Machine-learning estimates, not calculations

## Ti-terminated Ti₂AlN(0001) (211 MAX structure)–V(110) interface
ML-r2SCAN+rVV10 results
remark: this method has passed no lab check, and failed one on pairs that react
work of separation: 5.11 J m⁻²

## TaSe₃(101̄) on Bi₂Ru₂O₇(111)
ML-r2SCAN+rVV10 results
work of separation: 0.59 J m⁻²